Machine-learning estimates, not calculations

We ran surrogate r2SCAN+rVV10 on TmOI (001) deposited on HoN (100) and found that its work of separation is 0.4 J/m². We ran surrogate r2SCAN+rVV10 on Mo (110) deposited on GaAs (111)A (remark: this method failed a lab check: work of separation) and found that its work of separation is 2.6 J/m². We ran surrogate r2SCAN+rVV10 on Li3Sb (111) deposited on CuPN2 (100) and found that its work of separation is 2.4 J/m². We ran surrogate r2SCAN+rVV10 on R-3m Sb(01-15) on Pm-3m ScPd3(100) and found that its work of separation is 2.3 J/m². We ran surrogate r2SCAN+rVV10 on YAg (110) deposited on Ti2AlN (0001) and found that its work of separation is 3 J/m². We ran surrogate r2SCAN+rVV10 on K(110) on Nb2C(0001) (anti-CdI2 structure) (remark: this method has passed no lab check, and failed one on pairs that react) and found that its work of separation is 1 J/m². We ran surrogate r2SCAN+rVV10 on Fe (110) on top of V-terminated SrVO3 (001) (remark: this method has passed no lab check, and failed one on pairs that react) and found that its work of separation is 2.4 J/m². We ran surrogate r2SCAN+rVV10 on Y3Ge4 (001) deposited on monoclinic MoO2 (10-1) and found that its work of separation is 1.8 J/m². We ran surrogate r2SCAN+rVV10 on Fm-3m YP(100) on Cmcm ScSi(001) and found that its work of separation is 1.1 J/m². We ran surrogate r2SCAN+rVV10 on ScPd3 (110) deposited on Al (100) and found that its work of separation is 4.2 J/m². When I4/mmm In(110) on Fd-3m LaPt2(111) is calculated with surrogate r2SCAN+rVV10, the work of separation is 2.3 J/m². When FeAl3Si2 (110) deposited on CuAl2 (110) is calculated with surrogate r2SCAN+rVV10, the work of separation is 2.6 J/m². When VB (010) deposited on Pt (110) is calculated with surrogate r2SCAN+rVV10, the work of separation is 5.5 J/m². When SrZn2As2 (0001) deposited on BaMoO4 (101) is calculated with surrogate r2SCAN+rVV10, the work of separation is 0.6 J/m². When GdSb (100) deposited on NdGa2 (10-11) is calculated with surrogate r2SCAN+rVV10, the work of separation is 1.5 J/m². When Pd (110) deposited on Ca (100) is calculated with surrogate r2SCAN+rVV10, the work of separation is 3.7 J/m².